Rough figures, taken from calculations and perturbed at random

approximate HSE06 hybrid DFT predicts that La on Hf's site next to Sc on Hf's site in HfO2 in Pca21 (remark: the host may rearrange around La_Hf–Sc_Hf(0)) has a transition level above valence band (0/-2) of 1.22 eV.